# Predictions of a model fitted to DFT for real and hypothetical materials (not simulated directly)

formula, space group, theory, remark, result
Ag3CCaGe2In4, No. 12, ML-r2SCAN, -, plasma frequency 4.24 eV
AlCaInO6Si(011) slab, No. 14, ML-r2SCAN, -, surface energy 1.22 J/m2
Ca2GaP3Sr, No. 13, ML-r2SCAN+rVV10, -, electron effective mass 0.47 m_e
Mn3GaC contact to Si (111), -, ML-r2SCAN with HSE06 band edges, this method failed a lab check, electron barrier 0.40 eV